Estimated by a model fitted to DFT

With ML-estimated r2SCAN+rVV10, we obtain for YCuO$_2$(11$\bar{2}$2) (P6$_3$/mmc)/ZnGa$_2$Te$_4$(100) (I$\bar{4}$) a W$_{sep}$ of 1 J/m2.
With ML-estimated r2SCAN+rVV10, we obtain for BaGeO$_3$(001) (P2$_1$2$_1$2$_1$)/NaI(100) (Fm$\bar{3}$m) a W$_{sep}$ of 0.48 J/m2.
With ML-estimated r2SCAN+rVV10, we obtain for GeO$_2$(110) (rutile structure) with a Ba(110) overlayer (remark: this method failed a lab check: a work of adhesion's change between two substrates) a W$_{sep}$ of 2.08 J/m2.
Calculations on GaN(10$\bar{1}$0) (P6$_3$mc)/SrZnF$_4$(101) (I4$_1$/a) with ML-estimated r2SCAN+rVV10 yield a W$_{sep}$ of 1.35 J/m2.
Calculations on Ni$_3$Sn$_4$(001) (C2/m)/SrZn$_2$P$_2$(0001) (P$\bar{3}$m1) with ML-estimated r2SCAN+rVV10 (remark: this method failed a lab check: work of separation) yield a W$_{sep}$ of 1.07 J/m2.
With ML-estimated r2SCAN+rVV10, we obtain for BiOF(001) (P4/nmm)/LiC(011) (Immm) a W$_{sep}$ of 0.64 J/m2.
Calculations on ZnF$_2$(100) (P4$_2$/mnm)/KBr(100) (Fm$\bar{3}$m) with ML-estimated r2SCAN+rVV10 yield a W$_{sep}$ of 0.44 J/m2.
Calculations on Cmmm BiTi8O7(010) on Im-3m Li(100) with ML-estimated r2SCAN+rVV10 yield a W$_{sep}$ of 1.35 J/m2.